Machine-learning estimates, not calculations

YPt3(100) [Pm-3m] deposited on KAs(001) [P2_12_12_1] / estimated r2SCAN+rVV10 (remark: this method failed a lab check: work of separation) / W_sep 1.02 J/m2
ZrTe(11-20) [P-6m2] deposited on NbRh3(100) [Pm-3m] / estimated r2SCAN+rVV10 / W_sep 3.1 J/m2